A fitted model's guesses for known or invented materials (not simulated directly)

Calculations on a-Si–Ti–Al–O (14.9 at.% Si, 11.8 at.% Ti, 8 at.% Al and 65.3 at.% O) with ML-HSE06 (remark: a learned potential made the glass) yield an estimated gap with tail states of 4.39 eV.
Calculations on a-AlTeSe (atomic ratio Al:Te:Se = 24:11:65) with ML-HSE06 (remark: a learned potential made the glass) yield an estimated gap without tail states of 1.89 eV.
With ML-r2SCAN+D3, we obtain for a-GeSiSe (atomic ratio Ge:Si:Se = 17:13:70) (remark: a learned potential made the glass) an estimated gap without tail states of 1.87 eV.
With ML-HSE06, we obtain for a-GeAsSeS (atomic ratio Ge:As:Se:S = 44:4:43:9) (remark: a learned potential made the glass) an estimated gap without tail states of 1.94 eV.
With ML-HSE06, we obtain for a-Al–Si–Ta–O (22.8 at.% Al, 7.6 at.% Si, 5.8 at.% Ta and 63.8 at.% O) (remark: a learned potential made the glass) an estimated gap with tail states of 5.14 eV.
With ML-HSE06, we obtain for amorphous Si$_{35}$Sb$_{19}$Te$_{46}$ (at.%) (remark: a learned potential made the glass) an estimated gap without tail states of 1.50 eV.
With ML-HSE06, we obtain for amorphous La52Se48 oxynitride with 14% N (remark: a learned potential made the glass) an estimated gap with tail states of 4.02 eV.
Calculations on a-Al–Ta–Si–O (22.2 at.% Al, 10.6 at.% Ta, 2.5 at.% Si and 64.7 at.% O) with ML-r²SCAN (remark: a learned potential made the glass) yield an estimated gap with tail states of 3.88 eV.